Estimated by a model fitted to DFT

When the Fe–Se complex (Fe_i–Se_O) in sinoite (disilicon dinitride oxide) is calculated with surrogate DFT-HSE06, the binding energy E_b for Se_O[+] + Fe_i[+] -> (Se_O-Fe_i)[2+] (energy released on pairing) is 0.18 eV.